trigonal SbSe₂ (space group P3̄m1) / ML-r²SCAN+rVV10 / luminous transmittance of a 10 nm thick film: 47 %
hexagonal Zr₄InC₂Pb (space group P6̄m2) / ML-DFT (r2SCAN) / luminous transmittance of a 10 nm thick film: 28 %
monoclinic Au₈ZnGe₂ (space group C2/m) / ML-DFT (r2SCAN) / luminous transmittance of a 10 nm thick film: 22 %
YTi2Pt3 (space group P4/mmm) / ML-DFT (r2SCAN) / luminous transmittance of a 10 nm thick film: 29 %
rhombohedral YNi₄ZnO₂ (space group R3̄m) / ML-DFT (r2SCAN) / luminous transmittance of a 10 nm thick film: 35 %
orthorhombic Ta₂Sb₂IrO₉ (space group Pmmn) / ML-r²SCAN+rVV10 / luminous transmittance of a 10 nm thick film: 79 %
monoclinic Mg₂Pd₈Sn (space group C2/m) / ML-DFT (r2SCAN) / luminous transmittance of a 10 nm thick film: 27 %
V3Mn2Cu (space group P4/mmm) / ML-DFT (r2SCAN) / luminous transmittance of a 10 nm thick film: 21 %
MoPdGe (space group P3212) / ML-DFT (r2SCAN) / luminous transmittance of a 10 nm thick film: 19 %
orthorhombic GaBi₂S₃ (space group Immm) / ML-r²SCAN+rVV10 / luminous transmittance of a 10 nm thick film: 28 %
tetragonal Ni₃SbAs (space group I4mm) / ML-DFT (r2SCAN) / luminous transmittance of a 10 nm thick film: 30 %
B3Os3Ir (space group Cmcm) / ML-DFT (r2SCAN) / luminous transmittance of a 10 nm thick film: 18 %